# Values estimated by a neural network (not simulated directly)

Ca2Sb2O2S3 (space group C2/m), (11-1) surface, from the bulk band edges by ML-r²SCAN => E_vac − E_VBM 4.2 eV